Machine-learning estimates, not calculations

ZrAl3(001)/FePd(001) by ML-predicted r2SCAN+rVV10 => W_sep 4.45 J/m2
CaAg(010)/hexagonal NbN(10-11) by ML-predicted r2SCAN+rVV10 => W_sep 1.83 J/m2